Estimates, from a fitted model

# ML-estimated Poisson's ratio ν; ML-estimated shear modulus [GPa]; ML-estimated coefficient of thermal conductivity [W/(cm K)]
Zn2.99Y0.01Sb2 0.33 18.7 0.0188
cubic Ti4ZrC4Ru [Fm-3m] 0.23 139 0.159
CdPd7 0.37 47.6 0.57
In0.8Mo1.264Fe5.056W0.88 0.30 88 0.068
Ta0.9Nb0.1C0.99 0.23 221 0.461
TiHf4Sb4C 0.26 64 0.064
ONi6ClN2 0.32 58 0.129
Fe4NiPB2 0.29 91 0.124
BaMg3Sb8Cd2Si3 0.29 20.5 0.0161
Ca0.21Sr0.79Co1.92S2 0.25 39.3 0.0192
Ba0.42Ni4Sb5.68Sn6.32 0.27 44.7 0.217
GeZn2 0.27 36.2 0.214
Ba2Nb3Ti2As3 0.27 42.4 0.0430
PtInSe 0.31 44.2 0.0339
MnS3O8 0.29 13.7 0.0258
Hf0.92Ti0.08N0.94 0.25 171 0.414
Rb0.2Na4.8GaGe2 0.26 12.4 0.0095
La2TiRh7 0.34 54 0.155
Pd5Bi2Co3 0.36 40.3 0.161
Sm2Hf2O7 0.27 94 0.0196
ZrC0.094N0.846 0.24 159 0.450
Co3AlCN 0.28 108 0.058
V8Zr2C9N 0.21 169 0.182
Mn2S7 0.26 26.9 0.0288